Estimated by a model fitted to DFT

{"formula": "wurtzite AlN", "case": "O on N's site next to Ta on Al's site", "xc": "surrogate HSE06", "binding energy of the -1 complex [eV]": 1.78}
{"formula": "α-Al2O3", "case": "nearest-neighbor pair of C replacing an O atom and Ag in place of one Al atom", "xc": "surrogate HSE06", "binding energy associated with Ag_Al(-1) + C_O(+4) → Ag_Al–C_O(+3) [eV]": 4.39}
{"formula": "hexagonal La2O3", "case": "Se on the O sublattice directly beside the Cd-on-La substitution", "xc": "surrogate HSE06", "pair binding energy at total charge +5 [eV]": 2.65}
{"formula": "cubic GaAs", "case": "interstitial Be next to interstitial Co", "xc": "ML-predicted HSE06", "binding energy for all-neutral constituents [eV]": 0.42}
{"formula": "zinc-blende InP", "case": "Li_In-Li_i pair", "xc": "ML-HSE06", "binding energy (positive if they attract) (Fermi level at mid-gap) [eV]": 0.99}
{"formula": "tungstenite (WS2)", "sg": "P63/mmc", "case": "Al atom occupying a W site next to Y on the W site", "xc": "ML-HSE06", "binding energy in the neutral charge state [eV]": 0.75}
{"formula": "β-Ga2O3", "case": "one W atom in place of a host Ga atom directly beside an interstitial F atom", "xc": "estimated HSE06", "binding energy (positive if they attract) (W_Ga(0) + F_i(-1) → W_Ga–F_i(-1)) [eV]": 0.27}
{"formula": "rock-salt MgO", "case": "Sn on Mg's site next to a vacancy of Mg", "xc": "estimated HSE06", "charge-conserving binding energy for Sn_Mg(+2) + v_Mg(-2) → Sn_Mg–v_Mg(0) [eV]": 1.94}
{"formula": "orthorhombic Si2N2O", "case": "nearest-neighbour configuration of one Zr atom in place of a host Si atom and F on the O sublattice", "xc": "surrogate HSE06", "binding energy (positive if they attract) (between neutral defects) [eV]": 0.94}
{"formula": "wurtzite GaN", "sg": "P63mc", "case": "nearest-neighbor pair of a hydrogen atom at an interstitial site and hafnium substituting for gallium", "xc": "ML-estimated HSE06", "E_B (neutral) [eV]": 1.92}
{"formula": "zinc-blende BAs", "case": "O in place of one As atom paired with Si in place of one B atom", "xc": "ML-estimated HSE06", "binding energy evaluated at the conduction band's bottom [eV]": 1.79}
{"formula": "bulk hexagonal BN", "case": "nearest-neighbour configuration of the Si-on-B substitution and F occupying one N site", "xc": "estimated HSE06", "complex binding energy, F_N(+2) + Si_B(+1) → F_N–Si_B(+3) [eV]": -1.57}
{"formula": "litharge-type SnO", "case": "one Re atom in place of a host Sn atom and In substituting for Sn on neighbouring sites", "xc": "ML-estimated HSE06", "binding energy associated with In_Sn(-1) + Re_Sn(+3) → In_Sn–Re_Sn(+2) [eV]": 0.68}
{"formula": "Hf0.5Zr0.5O2 in hafnia's polar orthorhombic form, with Hf and Zr in alternate (001) planes", "case": "Si at a site normally held by Hf immediately neighbouring the Lu_Hf substitutional defect", "xc": "ML-estimated HSE06", "pair binding energy (Lu_Hf(-1) + Si_Hf(0) → Lu_Hf–Si_Hf(-1)) [eV]": 0.25}
{"formula": "diamond cubic Si", "case": "interstitial Si atom immediately neighbouring a single Cr interstitial", "xc": "ML-predicted HSE06", "binding energy (positive if they attract) (Cr_i(+1) + Si_i(+1) → Cr_i–Si_i(+2)) [eV]": 1.01}
{"formula": "cubic diamond (C)", "case": "substitutional Cl on the C site and one Hf atom in place of a host C atom side by side", "xc": "ML-HSE06", "binding energy with the Fermi level at the valence band's top [eV]": 0.73}
{"formula": "monoclinic HfO2", "sg": "P21/c", "case": "first-neighbour pair formed by one Cu atom in an interstitial position and an empty Hf lattice site", "xc": "ML-estimated HSE06", "binding energy of the complex formed via v_Hf(0) + Cu_i(+2) → v_Hf–Cu_i(+2) [eV]": 1.86}
{"formula": "4H-SiC", "case": "gold at a silicon site beside aluminum substituting for silicon", "xc": "surrogate HSE06", "equilibrium binding energy at mid-gap [eV]": -0.27}
{"formula": "zinc-blende SiGe", "sg": "F-43m", "case": "Ga_Si-Fe_i complex, an ordered alloy", "xc": "ML-estimated HSE06", "binding energy when E_F lies at mid-gap [eV]": 0.37}
{"formula": "zinc-blende CdTe", "sg": "F-43m", "case": "substitutional iodine on the tellurium sublattice paired with an extra, interstitial copper atom", "xc": "ML-HSE06", "pair binding energy (I_Te(+1) + Cu_i(+1) + 2 e⁻ → I_Te–Cu_i(0)) [eV]": -0.1}
{"formula": "α-quartz SiO2", "sg": "P3221", "case": "Nb on the Si sublattice immediately neighbouring the C_Si substitutional defect", "xc": "surrogate HSE06", "association energy for C_Si(0) + Nb_Si(-1) → C_Si–Nb_Si(-1) [eV]": 1.49}
{"formula": "tetragonal SrTiO3", "case": "S on O's site next to Y on Sr's site", "xc": "ML-HSE06", "association energy for S_O(+6) + Y_Sr(+1) + h⁺ → S_O–Y_Sr(+8) [eV]": -0.12}
{"formula": "bixbyite Sc2O3", "case": "B_Sc-W_Sc complex", "xc": "ML-predicted HSE06", "binding energy of the pair in charge state -3 [eV]": 0.86}
{"formula": "cubic ZnSe", "case": "La_Zn substitutional defect paired with substitutional Hf on the Zn site at nearest-neighbour distance", "xc": "estimated HSE06", "fixed-charge binding energy (q = +3) [eV]": -0.54}